# Neural-network predictions for possibly hypothetical materials (not first-principles results)

crystal, theory, remark, predicted Tauc-plot optical bandgap [eV]
W79Ga21 amorphous alloy, ML-r²SCAN with HSE06's shift, a learned potential made the glass; this method failed a lab check, 2.84
a-Ga43Sb18Te39, ML-r²SCAN with HSE06's shift, a learned potential made the glass; this method failed a lab check, 0.73
a-Si0.87Zr0.13O0.348N1.101, ML-r²SCAN with HSE06's shift, a learned potential made the glass; this method failed a lab check, 3.60
a-(Ga2O3)0.567(P2O5)0.356(WO3)0.077, ML-r²SCAN with HSE06's shift, a learned potential made the glass; this method failed a lab check, 4.95
a-Si0.75Ga0.2Ca0.05O0.887N0.642, ML-r²SCAN with HSE06's shift, a learned potential made the glass; this method failed a lab check, 4.67
amorphous Lu53Ta29Sc13Zr5 oxide, ML-r²SCAN with HSE06's shift, a learned potential made the glass; this method failed a lab check, 5.03
a-(SiO2)0.84(MgO)0.1(ZnO)0.06, ML-r²SCAN with HSE06's shift, a learned potential made the glass; this method failed a lab check, 6.13
amorphous Hf85Si11Al4 oxide, ML-r²SCAN with HSE06's shift, a learned potential made the glass; this method failed a lab check, 5.59
a-(Y2O3)0.695(MgO)0.305, ML-r²SCAN with HSE06's shift, a learned potential made the glass; this method failed a lab check, 5.14
amorphous Si12Se69Te19, ML-r²SCAN with HSE06's shift, a learned potential made the glass; this method failed a lab check, 1.14
Hf0.71Al0.19Si0.1O1.905 glass, ML-r²SCAN with HSE06's shift, a learned potential made the glass; this method failed a lab check, 5.65
a-Hf0.6Zr0.32Pb0.08O0.862N0.705, ML-r²SCAN with HSE06's shift, a learned potential made the glass; this method failed a lab check, 3.05
a-(TiO2)0.48(SrO)0.46(MgO)0.06, ML-r²SCAN with HSE06's shift, a learned potential made the glass; this method failed a lab check, 4.66
a-(Al2O3)0.562(ZrO2)0.438, ML-r²SCAN with HSE06's shift, a learned potential made the glass; this method failed a lab check, 5.52
a-Ge12Te40Se48, ML-r²SCAN with HSE06's shift, a learned potential made the glass; this method failed a lab check, 0.92
amorphous Ta63Y26Na11 oxide, ML-r²SCAN with HSE06's shift, a learned potential made the glass; this method failed a lab check, 4.85
a-(SiO2)0.58(GeO2)0.17(SnO2)0.15(ZrO2)0.1, ML-r²SCAN with HSE06's shift, a learned potential made the glass; this method failed a lab check, 5.05
a-In4Ge30Se41S25, ML-r²SCAN with HSE06's shift, a learned potential made the glass; this method failed a lab check, 1.72
a-(GeO2)0.742(Al2O3)0.258, ML-r²SCAN with HSE06's shift, a learned potential made the glass; this method failed a lab check, 4.48
amorphous Ge20Zr17Te63, ML-r²SCAN with HSE06's shift, a learned potential made the glass; this method failed a lab check, 0.81
a-Sn19Sb23Te35Se23, ML-r²SCAN with HSE06's shift, a learned potential made the glass; this method failed a lab check, 0.69
a-(TeO2)0.55(HfO2)0.45, ML-r²SCAN with HSE06's shift, a learned potential made the glass; this method failed a lab check, 3.83
a-(SiO2)0.8(GeO2)0.174(B2O3)0.026, ML-r²SCAN with HSE06's shift, a learned potential made the glass; this method failed a lab check, 6.33
Hf0.49Al0.43Ta0.08O1.825 glass, ML-r²SCAN with HSE06's shift, a learned potential made the glass; this method failed a lab check, 5.26